According to ML-r²SCAN, Zr₄Ga₃Fe₃Pt₁₃Rh (P-62m) has a ρλ along the most favorable axis of 17.5 ×10⁻¹⁶ Ω m².
At the ML-r²SCAN level, Lu₄RuB₁₃ (P4/mnc) shows a ρλ along the most favorable axis of 26.7 ×10⁻¹⁶ Ω m².
At the ML-r²SCAN level, Y₅ScRh₂ (Pbam) shows a ρλ along the most favorable axis of 22.0 ×10⁻¹⁶ Ω m².
At the ML-r²SCAN level, AuPt₄Al₄ (I4/mmm) shows a ρλ along the most favorable axis of 11.1 ×10⁻¹⁶ Ω m².